Estimates for ideal, clean interfaces

Formula	Theory	Remark	Work of separation [J/m²]
hexagonal FeSn(10$\bar{1}$0) deposited on hexagonal TaS$_2$(0001)	estimated r²SCAN+rVV10	-	1.15
tetragonal RuO$_2$(101) deposited on rhombohedral GeTe(11$\bar{2}$0)	estimated r²SCAN+rVV10	this method failed a lab check: work of separation	0.98
I4/mcm Mo5Si3(110) on I41/a SrZnF4(112)	estimated r²SCAN+rVV10	this method failed a lab check: work of separation	1.29
I41md NbP(101) on Pm-3n Cr3Si(100)	estimated r²SCAN+rVV10	-	3.78
cubic PrHg(100) deposited on orthorhombic Li$_2$PdO$_2$(001)	estimated r²SCAN+rVV10	this method failed a lab check: work of separation	2.57
tetragonal Zr$_3$Si(100) deposited on rhombohedral MoS$_2$(0001)	estimated r²SCAN+rVV10	this method failed a lab check: work of separation	1.69
Im-3m W(110) on Fm-3m Mg2Sn(110)	estimated r²SCAN+rVV10	this method failed a lab check: work of separation	2.57
hexagonal NbB$_2$(11$\bar{2}$0) deposited on cubic Ag(110)	estimated r²SCAN+rVV10	-	2.37
Fm-3m TiN(100) on Pm-3m ZrRh3(110)	estimated r²SCAN+rVV10	-	2.82
P42/mnm MgH2(101) on Cmc21 Ge2ON2(010)	estimated r²SCAN+rVV10	-	1.95
tetragonal CoSn$_2$(100) deposited on tetragonal Hf$_2$Ge(112)	estimated r²SCAN+rVV10	-	2.94
Pnma NiGe(001) on I4/mcm AgAuF4(112)	estimated r²SCAN+rVV10	this method failed a lab check: work of separation	1.43
orthorhombic PtGe(001) deposited on cubic ThRh$_3$(100)	estimated r²SCAN+rVV10	-	3.9
Hf(0001) on TaSi2(11−21) (C40 structure)	estimated r²SCAN+rVV10	this method has passed no lab check, and failed one on pairs that react	4.46
orthorhombic Ba$_2$ZnSb$_2$(011) deposited on rhombohedral Ba$_2$NF(0001)	estimated r²SCAN+rVV10	-	0.75
cubic Sr$_3$SnO(100) deposited on monoclinic TaSb$_2$(20$\bar{1}$)	estimated r²SCAN+rVV10	-	1.62
orthorhombic Ti$_9$Se$_2$(100) deposited on cubic FeNi$_3$(110)	estimated r²SCAN+rVV10	-	4.99
cubic SrHg(100) deposited on cubic Na(100)	estimated r²SCAN+rVV10	-	0.89
hexagonal Hf$_5$Si$_3$(10$\bar{1}$0) deposited on tetragonal YSi$_2$(001)	estimated r²SCAN+rVV10	-	3.44
K(110) on CaWO$_4$(001)	estimated r²SCAN+rVV10	this method failed a lab check: a work of adhesion's change between two substrates	0.56
Pm-3m LaCd(111) on C2/m In2Si2O7(110)	estimated r²SCAN+rVV10	this method failed a lab check: work of separation	2.27
I4/mmm Pt2Si(101) on I4/mmm WSi2(110)	estimated r²SCAN+rVV10	-	3.52
orthorhombic ZrGe$_2$(010) deposited on rhombohedral LaAlO$_3$(01$\bar{1}$2)	estimated r²SCAN+rVV10	this method failed a lab check: work of separation	1.64
cubic Co$_2$MnGe(111) deposited on hexagonal WC(10$\bar{1}$1)	estimated r²SCAN+rVV10	-	5